orthorhombic YLaO3 [Ibca] / ML-r²SCAN / electronic dielectric constant 3.87
NiRh6Bi4As4 [C2/m] / ML-r²SCAN / estimated E_gap 0.00 eV
Ba2Cd2CrSe5 [P2/m] / ML-r2SCANh / estimated E_gap 1.08 eV
Tl2GeS3 [P-1] / ML-r2SCAN and r2SCAN+rVV10 / total (electronic + ionic) dielectric constant 20.2
orthorhombic LiGe3P3 [Pmc21] / ML-r2SCAN, without spin-orbit coupling, averaged at 300 K, over all directions / ⟨m_h*⟩ 0.72 m₀
(011)-oriented orthorhombic Ni2Ba2SeS6 surface [Pnma], from the bulk band edges / ML-HSE06 / ionization energy 5.23 eV
Ca(111) on a LiF(110) (rock salt structure) substrate / ML-r2SCAN+rVV10 (remark: this method failed a lab check) / W_sep 0.52 J/m²
SrHfO3–BaSnO3 heterointerface, pseudomorphic on BaSn0.75Ge0.25O3(001) / an ML model of a dielectric-dependent hybrid+SOC (remark: this method failed a lab check) / VBO (SrHfO3 − BaSnO3) 0.10 eV